Surrogate-model predictions

We ran estimated r2SCAN+rVV10 on face-centered cubic Ni (111) deposited on orthorhombic Rb2PtS2 (011) (remark: this method failed a lab check: work of separation) and found that its work of separation W_sep is 1.08 J m⁻².
When orthorhombic BaMgF4 (010) deposited on rhombohedral RbSmS2 (10-14) is calculated with estimated r2SCAN+rVV10, the work of separation W_sep is 0.66 J m⁻².
We ran estimated r2SCAN+rVV10 on fluorite-type PrH2 (111) deposited on cubic HfC (100) and found that its work of separation W_sep is 1.75 J m⁻².
We ran estimated r2SCAN+rVV10 on hexagonal Co (10-10) deposited on Pu2C3-type Y2C3 (100) and found that its work of separation W_sep is 2.56 J m⁻².
When cubic CoSi (111) deposited on cubic YbHg (111) is calculated with estimated r2SCAN+rVV10, the work of separation W_sep is 2.7 J m⁻².
We ran estimated r2SCAN+rVV10 on CrB-type NiB (111) deposited on tetragonal CuMnAs (100) and found that its work of separation W_sep is 2.51 J m⁻².
When hexagonal PtSn (10-11) deposited on orthorhombic Pb2OClF (111) is calculated with estimated r2SCAN+rVV10 (remark: this method failed a lab check: work of separation), the work of separation W_sep is 0.94 J m⁻².
We ran estimated r2SCAN+rVV10 on tetragonal InBi (001) deposited on orthorhombic Bi2SiO5 (100) (remark: this method failed a lab check: work of separation) and found that its work of separation W_sep is 0.31 J m⁻².
We ran estimated r2SCAN+rVV10 on La(001) on RuO2(110) (rutile structure) (remark: this method has passed no lab check, and failed one on pairs that react) and found that its work of separation W_sep is 4.85 J m⁻².
We ran estimated r2SCAN+rVV10 on tetragonal CdSnAs2 (101) deposited on cubic AlSb (110) and found that its work of separation W_sep is 0.82 J m⁻².
We ran estimated r2SCAN+rVV10 on P63/mmc Cr2AlC(0001) on P-3m1 Tm2O2S(0001) (remark: this method failed a lab check: work of separation) and found that its work of separation W_sep is 2.35 J m⁻².
We ran estimated r2SCAN+rVV10 on R-3m LiPb(10-11) on Pnma Co2Si(100) and found that its work of separation W_sep is 2.65 J m⁻².
We ran estimated r2SCAN+rVV10 on Pm-3m PrMg(110) on P63/mmc Ti(10-11) and found that its work of separation W_sep is 2.5 J m⁻².
When hexagonal Mo2GaC (0001) deposited on cubic Laves phase ZrW2 (111) is calculated with estimated r2SCAN+rVV10, the work of separation W_sep is 6.45 J m⁻².
We ran estimated r2SCAN+rVV10 on monoclinic CoGe (100) deposited on rhombohedral NaNO3 (10-11) (remark: this method failed a lab check: work of separation) and found that its work of separation W_sep is 0.43 J m⁻².
We ran estimated r2SCAN+rVV10 on the NiGe (111)/Ru (0001) interface (remark: this method has passed no lab check, and failed one on pairs that react) and found that its work of separation W_sep is 3.89 J m⁻².